Predictions of a model fitted to DFT for possibly hypothetical materials:

| crystal | theory | estimated bandgap of Al0.25Ga0.75As [eV] |
|---|---|---|
| interface of AlxGa1−xAs (x = 0.25) with ZnSe on In0.3125Ga0.6875As(001) | ML-HSE06 + SOC | 1.30 |